# Learned estimates of DFT results for materials that may not exist

Task: estimate the ML-r²SCAN with spin–orbit coupling result for Tl2PtI4Cl2 in #12.
Answer: spin-splitting strength α in the conduction band 0.0000 eV Å

Q: What does ML-r2SCAN give for La2Sc3CuGe4 in #115?
A: The imaginary part of the interband dielectric function at 1.5 eV is 19.7.

Q: What does ML-r²SCAN+rVV10 give for a neutral vacancy on the Pt sublattice in PtGe2Se6 in #12 (Pt-rich growth conditions)?
A: The ΔM_net is 0.00 μB.

Q: What does ML-r2SCAN give for MgAgIn2Sb in I4mm?
A: The imaginary part of the interband dielectric function at 3 eV is 15.1.